Learned estimates of DFT results for real and hypothetical materials (not first-principles results).

We ran an ML model of the study of a defect (r²SCAN+rVV10, against HSE06's band edges) on the H interstitial (H_i) in orthorhombic SrCaGe [Pnma] (remark: further charges may be stable) and found that its defect's formation energy in mid-gap, under the growth that favours it is 0.63 eV. We ran ML-r²SCAN with HSE06 band edges on the H interstitial (H_i) in monoclinic LuMoO4F [C2/m] (remark: further charges may be stable) and found that its transition level above valence band (0/-1) is 4.94 eV. When a (0001)-oriented surface of rhombohedral Na4Y3US8 [R-3m] is calculated with ML-r²SCAN+rVV10, the ionization potential is 1.60 eV. When a (0001)-oriented surface of rhombohedral Bi2Se2S [R-3m] (from the bulk band edges) is calculated with ML-r²SCAN+rVV10, the ionization potential is 5.73 eV. When the SrHf0.75Zr0.25O3–BaSn0.5Hf0.5O3 heterointerface (substrate: LaInO3(001)) is calculated with an ML model of a dielectric-dependent hybrid+SOC (remark: this method failed a lab check), the hole barrier from the first layer into the second is 0.02 eV. When BaHf0.75Ti0.25O3/Ba0.5Pb0.5TiO3 on Ba0.5Pb0.5TiO3(001) is calculated with an ML model of a dielectric-dependent hybrid+SOC (remark: this method failed a lab check), the electron barrier from the first layer into the second is -0.82 eV. When a (210)-oriented surface of orthorhombic Ta3Cu12Ir [Pmmn] is calculated with ML-r²SCAN, the work function is 4.71 eV. We ran ML-r²SCANh on tetragonal AgCdZnAlS4 [I-4] and found that its electronic permittivity is 5.14. We ran ML-r²SCAN on trigonal Be6VFe2Cu3Ni6 [P-3m1] and found that its bulk modulus is 176 GPa. We ran ML-PBEsol+SOC on cubic TaMo [Fd-3m] and found that its resistivity at 300 K is 6.7 μΩ cm. We ran ML-r²SCAN on a (110)-oriented surface of orthorhombic Zr7Sc4Ru4O [Imm2] and found that its work function is 3.44 eV. When Ba0.5Pb0.5SnO3/NaNb0.5Sb0.5O3 on PrScO3(001) is calculated with an ML model of a dielectric-dependent hybrid+SOC (remark: this method failed a lab check), the electron barrier from the first layer into the second is 0.52 eV.